Values estimated by a neural network for possibly hypothetical materials (not first-principles results).

When Ac1 La1 O2 Se1 (space group I4mm) is calculated with ML-r2SCANh, the static dielectric constant ε_0 is 21.1.
We ran ML-DFT-r2SCAN on P2 Sr1 Zn1(210) surface (space group Pnma) and found that its H adsorption energy (r2SCAN) is -0.06 eV.